1. Ag2GeSe2S (Cmc21), Se_{i}: ML-DFT-HSE06 (remark: further charges may be stable) trap level Et − Ev (1+/0) 0.3 eV